{"compound": "cubic AlY3O", "space_group": "Pm-3m, cubic", "system": "(100) surface", "method": "ML-r2SCAN", "adsorption energy of O by r2SCAN [eV]": -3.66}
{"compound": "Dy3NiNb", "space_group": "C2/m", "method": "ML-r2SCAN", "formation energy [eV/atom]": -0.08}
{"compound": "amorphous Zr-P-O-N (cation ratio Zr:P = 76:24, N/(N+O) = 0.73)", "method": "ML-r2SCAN+rVV10", "remark": "a learned potential made the glass", "Young's modulus [GPa]": 151}
{"compound": "trigonal AuGdTe2", "space_group": "P3m1, trigonal", "method": "ML-r2SCAN+rVV10", "formation energy [eV/atom]": -0.95}
{"compound": "cubic HfTh6CeO16", "space_group": "F-43m, cubic", "method": "ML-r2SCAN", "electronic permittivity by r2SCAN": 4.98}
{"compound": "monolayer SnO on Td-MoTe2", "method": "ML-r2SCAN+rVV10 with HSE06 band edges", "remark": "this method failed a lab check", "electron barrier [eV]": 2.51}
{"compound": "triclinic GdKCl4", "space_group": "P-1, triclinic", "method": "ML-r2SCAN", "shear modulus [GPa]": 9.9}
{"compound": "monoclinic Ni5Nb3Ti4Mg3", "space_group": "C2, monoclinic", "method": "ML-r2SCAN", "plasma frequency [eV]": 1.87}
{"compound": "cubic Ca6SiN2Se", "space_group": "Fm-3m, cubic", "system": "(110) surface", "method": "ML-r2SCAN", "ionization energy [eV]": 2.04}
{"compound": "amorphous Si76Hf24 oxide", "method": "ML-r2SCAN+rVV10", "remark": "a learned potential made the glass", "formation energy [eV/atom]": -3.11}
{"compound": "Na(110)/Y2Si2O7(111)", "method": "ML-r2SCAN+rVV10 with HSE06 band edges", "electron barrier [eV]": 1.28}
{"compound": "triclinic Cu2Ga2MnSe4S", "space_group": "P1, triclinic", "method": "ML-r2SCAN+rVV10", "hole mass [m_e]": 1.17}
{"compound": "rhombohedral Co15Ga2Al12Si", "space_group": "R3m, rhombohedral", "method": "ML-r2SCAN", "remark": "without LO-TO splitting", "highest zone-center phonon frequency [cm-1]": 426}
{"compound": "amorphous Si57La28Zr15 oxide", "method": "ML-r2SCAN+rVV10", "remark": "a learned potential made the glass", "formation energy [eV/atom]": -3.32}
{"compound": "NaHf3S6", "space_group": "P-31m", "method": "ML-r2SCAN+rVV10", "bulk modulus [GPa]": 40.0}
{"compound": "Cr(110) on Sr-ended SrZrO3(101) (orthorhombic perovskite structure)", "method": "ML-r2SCAN+rVV10", "remark": "this method failed a lab check", "work of separation [J/m²]": 1.30}